Learned estimates of DFT results for real and hypothetical materials.

Ca2Pt3Zn6 [P-62m] by ML-r2SCAN meta-GGA → plasma frequency ω_p 4.65 eV
Te₀.₃₈Sb₀.₂₇Se₀.₂₁Ge₀.₁₄ glass by ML-r2SCAN+D3 (remark: a learned potential made the glass) → per-atom formation energy -0.04 eV/atom
Y₃Mn₅Ir₂O₁₂ [I4̄], at 300 K by ML-r2SCAN meta-GGA → isotope-pure lattice thermal conductivity (LTC) 2.39 W/m·K
F4̄3m BP(110) on a Pnma Sb₂S₃(100) substrate by ML-r2SCAN+rVV10 with HSE06 band edges → valence band step from Sb₂S₃ to BP 0.42 eV
titanite-type CaAlTaO₅, Ti substitutional on Ta by ML-r2SCAN with HSE06 band edges (remark: further charges may be stable) → (0/+1) defect level above the top of the valence band 0.94 eV
amorphous C42H39Si19 (1.573 g/cc) by ML-r2SCAN+rVV10 (remark: a learned potential made the glass) → energy of formation ΔE_f 0.08 eV/atom
(112̄) Co₄PdPt₃ surface [C2/m] by ML-r2SCAN meta-GGA → WF 5.01 eV
β-(AlₓGa₁₋ₓ)₂O₃ (x = 0.625)/β-Al₀.₅In₀.₂₅Ga₁.₂₅O₃ heterojunction on β-Ga₂O₃(010) by an ML model of a dielectric-dependent hybrid + SOC (remark: this method failed a lab check) → conduction band step from β-Al₁.₂₅Ga₀.₇₅O₃ to β-Al₀.₅In₀.₂₅Ga₁.₂₅O₃ -1.06 eV
Cs2Ca6H9Pb2Au [Cmcm] by ML-r2SCAN+rVV10 → isotopically pure average lattice thermal conductivity at 300 K (r2SCAN, BTE) 1.46 W/m·K
amorphous Al62As38 oxide by an ML model of a learned potential → ρ 3.30 g/cm^3
Pnma LaInO₃(110)/P6₃mc ZnO(112̄0) stack by ML-r2SCAN+rVV10 (remark: this method failed a lab check) → ideal work of separation 1.61 J/m^2
thortveitite-structured Y₂Si₂O₇(110) covered by Pt(111) by ML-r2SCAN+rVV10 with HSE06 band edges → n-type SBH 3.32 eV